Learned estimates of DFT results for real and hypothetical materials (not calculations)

ML-r2SCAN run on Mg₄Zn₅ (I4/mmm, no. 139) finished: intensity reflection coefficient at 650 nm = 85.7 %
ML-r2SCAN run on Mg₃RuRh (Ima2, no. 46) finished: intensity reflection coefficient at 650 nm = 56.8 %
ML-r2SCAN run on MgHo₂In (Cmcm, no. 63) finished: intensity reflection coefficient at 650 nm = 57.2 %
ML-r2SCAN run on Ca₃Ta₃NbO₁₂ (C2/m, no. 12) finished: intensity reflection coefficient at 650 nm = 12.8 %
ML-r2SCAN run on La₂Mn₂CuGe₃ (Amm2, no. 38) finished: intensity reflection coefficient at 650 nm = 49.2 %
ML-r2SCAN run on LaCoPdP₂ (P4/nmm, no. 129) finished: intensity reflection coefficient at 650 nm = 41.4 %
ML-r2SCAN run on Mg₃In₉Ga₁₀Ag₂ (P-3m1, no. 164) finished: intensity reflection coefficient at 650 nm = 85.9 %
ML-r2SCAN run on SrIn2 (Imma) finished: intensity reflection coefficient at 650 nm = 57.9 %
ML-r2SCAN run on Pr₄RuSnBi (Cmcm, no. 63) finished: intensity reflection coefficient at 650 nm = 46.9 %
ML-r2SCAN run on Y₃Mg₃GeAu₂ (P-62m, no. 189) finished: intensity reflection coefficient at 650 nm = 57.9 %
ML-r2SCAN run on Tb₄PtCd (F-43m, no. 216) finished: intensity reflection coefficient at 650 nm = 51.0 %
ML-r2SCAN run on Mg₃Pd₂Ga (P4/mmm, no. 123) finished: intensity reflection coefficient at 650 nm = 79.9 %